# A fitted model's guesses

compound	symmetry	system	method	remark	result
La3Pd4Cl4	Immm	(031) surface	ML-PBEsol	-	work function 3.42 eV
GaSb/Al0.8125Ga0.1875Sb on In0.25Al0.75Sb(001)	-	-	ML-HSE06 with spin–orbit coupling	this method failed a lab check	electron barrier from the first layer into the second 0.58 eV
a-Ti₀.₈Zr₀.₂O₁.₂₂N₀.₅₂/Ge insulator-semiconductor interface	-	-	ML-r2SCAN with hybrid band edges, after melting in r2SCAN	this method failed a lab check	electron barrier 0.79 eV
Bi₆O₄S₅Se₂Zn₂	P-3m1, trigonal	-	ML-GW (G0W0@r2SCAN)	-	estimated band gap 1.28 eV